## Sr3AgRhTe6 (C2/c)
ML-DFT-r2SCAN results
vibrational free energy (298 K): -65 meV/atom

## monoclinic La2Zr3Al3ZnAg (Pm, monoclinic)
ML-DFT-r2SCAN results
mean interband ε2 from 800 to 2500 nm: 41.3

## Y3RuSe2 (I4/mmm)
ML-r2SCAN+rVV10 results
reflectance (550 nm): 35.5 %

## rhombohedral CoPd5 (R32, rhombohedral)
ML-DFT-r2SCAN results
elastic constant (C33): 272 GPa